# Properties predicted by machine learning for materials that may not exist (not first-principles results)

According to ML-r2SCAN+rVV10, Na<sub>2</sub>Sn<sub>2</sub>HgTeSe<sub>3</sub> [Pmc2<sub>1</sub>] has a T<sub>Debye</sub> of 166 K.